Estimated by a model fitted to DFT

* Pd7Se4(010) on monoclinic HfO2(10-1): estimated r²SCAN+rVV10 (remark: this method failed a lab check: work of separation) work of separation 1.2 J/m^2
* P21/m NbSe3(001) on Pm-3n W(100): estimated r²SCAN+rVV10 work of separation 3 J/m^2
* HoTl(100) on CuAl(001): estimated r²SCAN+rVV10 work of separation 3.2 J/m^2
* KI(100) on La2O2Se(0001): estimated r²SCAN+rVV10 work of separation 0.3 J/m^2
* FeCo(110) on In(110): estimated r²SCAN+rVV10 work of separation 2.5 J/m^2
* niobium monoxide-type NbO(110) with a Mo(110) overlayer: estimated r²SCAN+rVV10 (remark: this method has passed no lab check, and failed one on pairs that react) work of separation 3.6 J/m^2
* ScPt3(100) on SrP(10-10): estimated r²SCAN+rVV10 (remark: this method failed a lab check: work of separation) work of separation 2.6 J/m^2
* Ag(110) on ScPt3(100): estimated r²SCAN+rVV10 work of separation 3 J/m^2